| Compound | Symmetry | Functional | Modulus of hydrostatic compression [GPa] |
|---|---|---|---|
| MnMg14NiO16 | Pmmm | ML-r2SCAN+U | 169 |
| Pb3Sn2Ni11La2Sr | P3m1 | ML-DFT (r2SCAN) | 84 |
| ZnBa2RaO4 | Cmcm | ML-DFT (r2SCAN) | 75 |
| Fe4Cu3MgO12 | C2/m | ML-r2SCAN+U | 193 |
| Ru5Ni | Pmmn | ML-DFT (r2SCAN) | 312 |
| MnVZr | Amm2 | ML-DFT (r2SCAN) | 93 |
| Rh18In3Zn2Ta | P21/c | ML-DFT (r2SCAN) | 226 |
| Au12Ca3Sr6Ba2 | I4/mmm | ML-DFT (r2SCAN) | 44 |
| CaAg2In2S4 | Fddd | ML-DFT (r2SCAN) | 49 |
| Ga6HfNi3 | R-3m | ML-DFT (r2SCAN) | 136 |
| MnBi12O20 | I222 | ML-r2SCAN+U | 56 |
| Re3B4 | P-3m1 | ML-DFT (r2SCAN) | 329 |
| TiMgS2 | R-3m | ML-DFT (r2SCAN) | 89 |
| Pd7Ca5 | P-62m | ML-DFT (r2SCAN) | 70 |
| Ta2P | Pnnm | ML-DFT (r2SCAN) | 238 |
| Si2Sb2Te | P2/c | ML-r2SCAN+rVV10 | 25 |
| Ca4TbO(BO3)3 | Cm | ML-DFT (r2SCAN) | 108 |
| Co2Sc6Ge | Immm | ML-DFT (r2SCAN) | 80 |
| Tl7NbS5 | I-4 | ML-r2SCAN+rVV10 | 24 |
| ScTi4SnIr4Pd | P1 | ML-DFT (r2SCAN) | 195 |
| TbFe6Ti6 | Immm | ML-DFT (r2SCAN) | 116 |
| Sc2PS2 | R-3m | ML-r2SCAN+rVV10 | 37 |
| ordered Sn2Sb0.5P0.5Po | P2/m | ML-DFT (r2SCAN) | 54 |
| CuNi4La2As3 | P-4m2 | ML-DFT (r2SCAN) | 127 |
| Bi2Ga3B6SbO18 | R-3 | ML-DFT (r2SCAN) | 147 |
| Mo3VLi4 | P-43m | ML-DFT (r2SCAN) | 85 |
| FeRuMoTi | F-43m | ML-DFT (r2SCAN) | 218 |
| Hg3Rb5F12 | P-62m | ML-DFT (r2SCAN) | 33 |
| Hf5As4 | I4/m | ML-DFT (r2SCAN) | 107 |
| ZnAg4Au5 | P4/mmm | ML-DFT (r2SCAN) | 127 |
| TiMgFe2O6 | P21/c | ML-DFT (r2SCAN) | 185 |
| La3RhY3Ge2 | P-62m | ML-DFT (r2SCAN) | 60 |